Within ML-r2SCAN+rVV10, AlSnS2 [R-3m] is found to have a plasma frequency of 5.1 eV.
Within ML-DFT-r2SCAN, Fe<sub>64</sub>AgSi<sub>63</sub> [Pm-3m] is found to have a plasma frequency of 2.0 eV.
Within ML-r2SCAN, from the Fermi surface, PdAu<sub>4</sub>In<sub>2</sub> [Cmmm] is found to have a mean plasma frequency of 6.0 eV.
Within ML-DFT-r2SCAN, CaZrPd<sub>5</sub>As<sub>2</sub> [P4/mmm] is found to have a plasma frequency of 3.1 eV.
Within ML-DFT-r2SCAN, La<sub>2</sub>Be<sub>3</sub>Al<sub>9</sub>Ru<sub>4</sub> [Cmmm] is found to have a plasma frequency of 3.0 eV.
FeYRh<sub>2</sub>Ge<sub>4</sub> [Immm] was studied in ML-DFT-r2SCAN, where its plasma frequency equals 2.3 eV.
AgPd<sub>3</sub> [I4/mmm] was studied in ML-DFT-r2SCAN, where its plasma frequency equals 5.2 eV.
Within ML-DFT-r2SCAN, Y<sub>7</sub>Al<sub>10</sub>Zn<sub>14</sub>Fe [Cmmm] is found to have a plasma frequency of 2.7 eV.